Surrogate-model predictions

surrogate r2SCAN+rVV10 run on Sn(100) coating on C(0001) (graphite type) (remark: this method failed its lab check) finished: work of separation = 0.31 J/m^2
surrogate r2SCAN+rVV10 run on cubic ZnTe(100) grown on cubic Cu3TaTe4(100) finished: work of separation = 0.75 J/m^2
surrogate r2SCAN+rVV10 run on trigonal NiTe2(0001) grown on tetragonal ZrH2(101) finished: work of separation = 1.23 J/m^2
surrogate r2SCAN+rVV10 run on tetragonal In(110) grown on cubic CuAu3(100) finished: work of separation = 2.22 J/m^2
surrogate r2SCAN+rVV10 run on hexagonal WB2(0001) grown on hexagonal LaZn5(0001) finished: work of separation = 4.09 J/m^2
surrogate r2SCAN+rVV10 run on Pm-3m NiAl(110) on F-43m AlAs(111)A (remark: this method failed a lab check: work of separation) finished: work of separation = 1.33 J/m^2
surrogate r2SCAN+rVV10 run on tetragonal MoO2(100) grown on cubic Pd(111) finished: work of separation = 1.69 J/m^2
surrogate r2SCAN+rVV10 run on cubic LaSn3(100) grown on orthorhombic AuSn4(010) finished: work of separation = 1.47 J/m^2
surrogate r2SCAN+rVV10 run on tetragonal TaRu(110) grown on cubic Pt(100) finished: work of separation = 6.38 J/m^2
surrogate r2SCAN+rVV10 run on Pnnm OsAs2(010) on R-3m B6As(01-12) finished: work of separation = 3.8 J/m^2
surrogate r2SCAN+rVV10 run on Pnma HfSi(210) on I4/mcm CoSn2(101) finished: work of separation = 2.12 J/m^2
surrogate r2SCAN+rVV10 run on cubic Ir(100) grown on cubic Na2Se(110) (remark: this method failed a lab check: work of separation) finished: work of separation = 1.44 J/m^2
surrogate r2SCAN+rVV10 run on orthorhombic NiGe(011) grown on cubic CoAl(111) finished: work of separation = 3.62 J/m^2
surrogate r2SCAN+rVV10 run on cubic LiBr(110) grown on cubic RbF(100) finished: work of separation = 0.34 J/m^2
surrogate r2SCAN+rVV10 run on tetragonal In(110) grown on monoclinic PbTi3O7(001) (remark: this method failed a lab check: work of separation) finished: work of separation = 0.6 J/m^2
surrogate r2SCAN+rVV10 run on Fm-3m Rh(100) on P-6m2 TaN(10-10) finished: work of separation = 3.15 J/m^2
surrogate r2SCAN+rVV10 run on cubic FeCo(110) grown on monoclinic LaNbO4(22-1) (remark: this method failed a lab check: work of separation) finished: work of separation = 1.28 J/m^2
surrogate r2SCAN+rVV10 run on orthorhombic PrScO3(101) grown on cubic ZnCr2O4(100) finished: work of separation = 2.75 J/m^2
surrogate r2SCAN+rVV10 run on Pm-3m BaMoO3(111) on Pm-3m NbO(100) finished: work of separation = 2.69 J/m^2
surrogate r2SCAN+rVV10 run on P63mc PbI2(0001) on Fm-3m ThO2(111) finished: work of separation = 0.29 J/m^2
surrogate r2SCAN+rVV10 run on Ru(0001) coating on TiAl-terminated antiperovskite-structured Ti3AlC(001) (remark: this method has passed no lab check, and failed one on pairs that react) finished: work of separation = 4.38 J/m^2
surrogate r2SCAN+rVV10 run on tetragonal NbAs(001) grown on orthorhombic ZrGe2(001) finished: work of separation = 3.57 J/m^2
surrogate r2SCAN+rVV10 run on hexagonal ZnS(0001)B grown on rhombohedral Sr2NBr(0001) finished: work of separation = 0.26 J/m^2
surrogate r2SCAN+rVV10 run on cubic CoSi(110) grown on cubic ScB12(110) finished: work of separation = 3.41 J/m^2